Every entry in this file is a machine-learned estimate of what the listed functional would return, not a calculated or measured result. Some random noise has been added.

According to ML-r2SCAN, the bulk-to-interface segregation energy for the Be-on-Ge substitution where Nb3Ge meets Ge(110) (remark: an idealized interface) equals about -1.1 eV.
The predicted segregation energy per dopant atom for a single Mn interstitial at the boundary between Si(110) and a film of Sr (remark: an idealized interface), using ML-r2SCAN, is -1.94 eV.
Method: ML-r2SCAN; property: segregation energy (energy change on moving the dopant from inside the semiconductor to its most stable interface site); structure: the Fe/Ge(110) heterointerface hosting a single Pd interstitial (remark: an idealized interface); value: -1.9 eV.
For EuSi2 on Ge(110) with a single Mo interstitial at the interface (remark: an idealized interface), the solute segregation energy (energy with the dopant at its preferred interface site less that with it in the semiconductor) expected from ML-r2SCAN is -5.16 eV.
For the Ga_Si substitutional defect at the interface between Yb3Ge5 (AlB2 type with ordered vacancies) and Si(111) (remark: an idealized interface), ML-r2SCAN gives the energy of segregation (dopant at the optimal interface site minus dopant in the semiconductor) as -0.9 eV.
With the ML-r2SCAN functional, the interface segregation energy for interstitial F at the amorphous Al0.6Si0.4O1.7/Si(001) interface (remark: an idealized interface; a learned potential made the glass) works out to -1.4 eV.
When the Mn_i defect placed at the Os-on-Si(110) interface (remark: an idealized interface) is treated with ML-r2SCAN, the segregation energy is -2.5 eV.
For an interstitial Ti atom located at the Si(001)/Cu (fcc) boundary (remark: an idealized interface), we find the ML-r2SCAN bulk-to-interface segregation energy to be about -0.9 eV.
At the ML-r2SCAN level, the interfacial segregation energy for a single Ni interstitial at the buried interface of NbB2-covered Si(110) (remark: an idealized interface) is -1.69 eV.
For Nb (bcc) on Ge(111) with the Zr_i defect at the interface (remark: an idealized interface), the minimum segregation energy (interface minus semiconductor interior, at the most favourable site) expected from ML-r2SCAN is -3.4 eV.
When one Pd atom in an interstitial position at the boundary between Si(110) and a film of CuAl (remark: an idealized interface) is treated with ML-r2SCAN, the bulk-to-interface transfer energy (dopant energy at the best interface site minus that in the semiconductor) is -2.5 eV.
